ML estimates for real and hypothetical materials (not simulated directly).

Formula	Symmetry	System	Theory	Remark	Result
hexagonal Sc₃P	P6₃22	(20-21) face	ML-DFT (r2SCAN)	-	γ_surf 1.36 J/m2
ML ZrS₃/ZrSiTe interface	-	-	ML-r2SCAN+rVV10	-	work of separation without relaxation 0.28 J/m2
Gd3Ni2B3	I-42m	(102) surface	ML-DFT (r2SCAN)	-	vacuum work function 3.08 eV
bct indium	-	dilute Zn impurity	ML-DFT (r2SCAN)	-	impurity solution energy relative to its pure element 0.41 eV
rhombohedral boron subarsenide	R-3m	arsenic-site sulfur	ML-DD-RSH-CAM	further charges may be stable	(-/0) defect level above the top of the valence band 3.25 eV
monoclinic Al₂O(NO₃)₄	C2	-	ML-r2SCAN+U+rVV10	-	shear modulus 9.9 GPa
Sc2Si7C7Sb2	P-1	-	ML-hybrid DFT (HSE06)	-	estimated energy band gap 0.38 eV
lithiotantite (LiTa₃O₈)	-	(001) face	ML-DFT (r2SCAN)	-	γ_surf 1.01 J/m2